Neural-network predictions for known or invented materials (not simulated directly)

[ML-r²SCAN+rVV10] Sn(100) on Pt2Si(101) (ThH2 structure) (remark: this method failed a lab check): work of separation = 1.93 J/m2
[ML-r²SCAN+rVV10] TiN(001)/rhombohedral trifluoride-structured AlF3(10−10) interface (remark: this method failed a lab check): work of separation = 0.50 J/m2
[ML-r²SCAN+rVV10] Sb(0001)/rock salt-structured MgO(001) interface (remark: this method failed a lab check): work of separation = 0.31 J/m2
[ML-r²SCAN+rVV10] Na(110)/aluminium diboride-structured YB2(10−11) interface (remark: this method failed a lab check): work of separation = 0.98 J/m2
[ML-r²SCAN+rVV10] Co(0001)/B-type pentoxide-structured Ta2O5(110) interface (remark: this method failed a lab check): work of separation = 1.30 J/m2
[ML-r²SCAN+rVV10] NiAl(110) on SrMoO4(001) (scheelite structure) (remark: this method failed a lab check): work of separation = 0.65 J/m2
[ML-r²SCAN+rVV10] CuZn(110)/rutile-structured SnO2(101) interface (remark: this method failed a lab check): work of separation = 1.71 J/m2
[ML-r²SCAN+rVV10] Zn(0001)/YB-terminated aluminium diboride-structured YB2(11−21) interface (remark: this method failed a lab check): work of separation = 2.10 J/m2
[ML-r²SCAN+rVV10] Ru(0001)/rutile-structured IrO2(100) interface (remark: this method failed a lab check): work of separation = 3.44 J/m2
[ML-r²SCAN+rVV10] Sc(0001) on NaF(001) (rock salt structure) (remark: this method failed a lab check): work of separation = 0.56 J/m2
[ML-r²SCAN+rVV10] Cr(110)/Mo-terminated CuAl2-structured Mo2B(001) interface (remark: this method failed a lab check): work of separation = 4.88 J/m2
[ML-r²SCAN+rVV10] Sn(100)/ruthenium diboride-structured OsB2(210) interface (remark: this method failed a lab check): work of separation = 1.82 J/m2
[ML-r²SCAN+rVV10] NiAl(110)/lithium niobate-structured LiNbO3(11−20) interface (remark: this method failed a lab check): work of separation = 1.09 J/m2
[ML-r²SCAN+rVV10] Ta(110)/lithiophosphate-structured Li3PO4(010) interface (remark: this method failed a lab check): work of separation = 0.80 J/m2
[ML-r²SCAN+rVV10] Ba(110)/ζ-Fe2N-structured V2C(111) interface (remark: this method failed a lab check): work of separation = 1.85 J/m2
[ML-r²SCAN+rVV10] Ca(111) on Ta-ended TaN(10−11) (tungsten carbide structure) (remark: this method failed a lab check): work of separation = 2.27 J/m2
[ML-r²SCAN+rVV10] Cr(110)/Sn-terminated 211 MAX-structured Zr2SnC(0001) interface (remark: this method failed a lab check): work of separation = 3.17 J/m2
[ML-r²SCAN+rVV10] Re(0001)/SiC(11−20) (4H type) interface (remark: this method failed a lab check): work of separation = 3.57 J/m2
[ML-r²SCAN+rVV10] Sn(100)/ZrO2(−111) (baddeleyite type) interface (remark: this method failed a lab check): work of separation = 0.57 J/m2
[ML-r²SCAN+rVV10] Pb(111)/SnO2-terminated cubic perovskite-structured BaSnO3(001) interface (remark: this method failed a lab check): work of separation = 0.91 J/m2
[ML-r²SCAN+rVV10] CuAu(101)/HfO2(210) (polar orthorhombic hafnia type) interface (remark: this method failed a lab check): work of separation = 1.07 J/m2
[ML-r²SCAN+rVV10] Pt(111)/Mo-terminated A15-structured Mo3Si(110) interface (remark: this method failed a lab check): work of separation = 5.15 J/m2
[ML-r²SCAN+rVV10] CuAu(101)/C40-structured TaSi2(10−11) interface (remark: this method failed a lab check): work of separation = 2.79 J/m2
[ML-r²SCAN+rVV10] Zn(0001)/C-terminated antiperovskite-structured Ti3AlC(111) interface (remark: this method failed a lab check): work of separation = 2.37 J/m2
[ML-r²SCAN+rVV10] Ga(010)/orthorhombic perovskite-structured LaScO3(001) interface (remark: this method failed a lab check): work of separation = 1.13 J/m2
[ML-r²SCAN+rVV10] AgMg(110)/N-terminated δ-MoN-structured MoN(11−20) interface (remark: this method failed a lab check): work of separation = 1.45 J/m2
[ML-r²SCAN+rVV10] Pd(001) on TiC(001) (rock salt structure) (remark: this method failed a lab check): work of separation = 3.29 J/m2
[ML-r²SCAN+rVV10] Cd(0001) on Zr-ended SrZrO3(010) (orthorhombic perovskite structure) (remark: this method failed a lab check): work of separation = 0.67 J/m2
[ML-r²SCAN+rVV10] Pb(111)/TaN(11−20) (ε-TaN type) interface (remark: this method failed a lab check): work of separation = 0.86 J/m2
[ML-r²SCAN+rVV10] Ca(001) on Mo2C(111) (ζ-Fe2N structure) (remark: this method failed a lab check): work of separation = 2.21 J/m2
[ML-r²SCAN+rVV10] Zr(0001)/orthorhombic perovskite-structured YAlO3(100) interface (remark: this method failed a lab check): work of separation = 2.12 J/m2
[ML-r²SCAN+rVV10] Ni(001)/Mo-terminated A15-structured Mo3Si(110) interface (remark: this method failed a lab check): work of separation = 4.82 J/m2